Learned estimates of DFT results for materials that may not exist (not simulated directly):

We ran ML-r²SCAN+rVV10 on dilute-limit Cr incorporation in As (space group R-3m, No. 166) and found that its enthalpy of dissolution of the solute from its elemental form is 0.4 eV.

We ran ML-r²SCAN on the (21-30) surface of ThNi2H6 (space group P-62m) and found that its E_surf is 0.9 J/m2.